Surrogate-model predictions for real and hypothetical materials (not simulated directly):

According to an ML model of the study of adsorption in HSE06+D4 (starting from r²SCAN's structures), the (001) surface of Mo5Ag [C2/m] has an energy of adsorption of NH3 from the D4-corrected HSE06 hybrid functional of -0.65 eV.

At the ML-optB86b-vdW level, LuNaP2S6 [P-1, triclinic] shows a formation enthalpy of -0.97 eV atom⁻¹.

At the ML-r²SCAN+rVV10 level, CrTe2MoWO15 [P-1] shows a formation enthalpy of -1.60 eV atom⁻¹.

At the ML model of the study of adsorption in HSE06+D4 (starting from r²SCAN's structures) level, the (010) surface of LaB3O6 [C2/c] shows a HSE06-D4 Ead of H of 1.97 eV.

According to ML-r²SCAN+D3, amorphous germanium-tellurium-selenium (25 at.% Ge, 16 at.% Te and 59 at.% Se) (remark: a learned potential made the glass) has an E_form of -0.11 eV atom⁻¹.

According to ML-r²SCAN+U+rVV10, Ga2Rb2O5 [Cmce, orthorhombic] has a K0 of 40.3 GPa.

According to ML-r²SCAN+rVV10, the (2 1 0) face of Ru3Ga2Zn2Mn [Pm-3m, cubic] has a workfunction of 4.50 eV.

At the ML-r²SCAN level, the (1 1 0) face of Ir3RuSc4 [I4/mmm, tetragonal] shows a workfunction of 4.05 eV.

According to ML-r²SCAN, AlZnAg [P3m1, trigonal] has a modulus of rigidity of 29.8 GPa.

At the ML-r²SCAN+rVV10 level, amorphous Ga97Hf3 oxynitride with 80% N (remark: a learned potential made the glass) shows a density (d) of 5.65 g cm⁻³.

At the ML-r²SCAN+rVV10 level, amorphous Sn20.1In12.9Al2.9O64 (remark: a learned potential made the glass) shows a density (d) of 6.50 g cm⁻³.

At the ML-r²SCAN+rVV10 level, the copper(111)/monolayer germanium monosulfide contact shows an unrelaxed separation energy per unit area of 1.14 J m⁻².

According to ML-HSE06, amorphous antimony-sulfur (34 at.% Sb and 66 at.% S) (remark: a learned potential made the glass) has an estimated gap without tail states of 2.04 eV.

According to ML-r²SCAN+rVV10, amorphous W88Ca12 oxynitride with 24% N (remark: a learned potential made the glass) has an E_form of -2.01 eV atom⁻¹.

At the ML-HSE06 + spin-orbit coupling level, gallium antimonide/In0.0625Ga0.9375As0.25Sb0.75, coherently strained to (110)-oriented GaAs0.4375Sb0.5625 (remark: this method failed a lab check) shows a conduction band offset Ec(second layer) − Ec(first layer) of -0.11 eV.

According to ML-r²SCAN+rVV10 with HSE06 band edges, a trigonal platinum diselenide (0001) contact on orthorhombic Na2PtO2(010) (remark: this method failed a lab check) has a Schottky barrier height for electrons of 2.36 eV.

At the ML-r²SCAN level, amorphous SiO2/HfO2 with a mixed-oxide dipole layer (50% Ce, 50% Sn) (remark: a learned potential made the glass; this method failed a lab check; the HfO2 is largely crystalline) shows a ΔVt of -0.310 V.

According to ML-r²SCAN+rVV10, amorphous germanium-tellurium-selenium (8 at.% Ge, 85 at.% Te and 7 at.% Se) (remark: a learned potential made the glass) has an E_form of 0.10 eV atom⁻¹.

According to ML-r²SCAN with HSE06 band edges, an YZn3/O-terminated diamond(100) Schottky contact (remark: this method failed a lab check) has a Schottky barrier height for electrons of 3.68 eV.

According to ML-r²SCAN+rVV10, the iridium(110)/monolayer platinum disulfide contact has an unrelaxed separation energy per unit area of 2.30 J m⁻².

At the ML-r²SCAN+rVV10 level, amorphous Zr28.6Si9O36.1N26.2 (remark: a learned potential made the glass) shows a density (d) of 5.02 g cm⁻³.

According to ML-HSE06, V on Zn's site in ZnBeSe2 [I-42d] (remark: further charges may be stable) has a (0/+) level relative to the valence band maximum of 1.24 eV.

At the ML-r²SCAN level, amorphous SiO2/HfO2 with a mixed-oxide dipole layer (75% Tb, 25% B) (remark: a learned potential made the glass; this method failed a lab check; the HfO2 is largely crystalline) shows a ΔVt of -0.330 V.

At the ML-r²SCAN with HSE06 band edges level, F on O's site in LuScO2(O2) [Cm] (remark: further charges may be stable) shows a (0/+) level relative to the valence band maximum of 1.86 eV.